Machine-learning estimates for known or invented materials

Hg0.25Zn0.75Se0.625Te0.375–In0.4375Ga0.5625As0.75Sb0.25 heterointerface grown on MgS0.5Se0.5(001); ML-HSE06 + SOC; predicted band gap of the first layer: 1.2 eV
CsKBa3RhNb3O13 (No. 2); ML-r2SCAN+rVV10; magnetic moment: 0.00 Bohr magnetons per atom
Nb9Ni3Ag3SnRh16 (No. 139); ML-r2SCAN; highest spin moment in any atom-centred sphere: 0.6 Bohr magnetons
Sr6In5Ge (No. 65); ML-r2SCAN; R at λ = 650 nm: 66 %
CoZn3 (P42/mnm); ML-r2SCAN; Debye temperature: 363 K
Y4Ga2O (No. 139); ML-r2SCAN; elastic tensor component C11: 158 GPa
MgSiO3 (C2/c); ML-r2SCAN; IR intensity summed over all modes: 3465 km/mol
Fm-3m Au(111) on P63/mmc Ti2AlN(0001); ML-r2SCAN+rVV10; work function difference (film minus the substrate): 0.3 eV
MgNb12Al2V2Rh3 (No. 25); ML-r2SCAN; d ln M/d ln V: 7.5
SrCrTiAs2 (No. 119); ML-r2SCAN; d ln M/d ln V: 0.8
CoZnAl (Pnma); ML-r2SCAN; Im ε_inter at ħω = 0.5 eV: 44
Zn2Sn2AsP3 (No. 5), Se(As) center, Δμ at the growth limit of lowest defect ΔHf; ML-r2SCAN with HSE06 band edges (remark: further charges may be stable); energy of formation for net charge +1 with the electron chemical potential at the VBM: -0.1 eV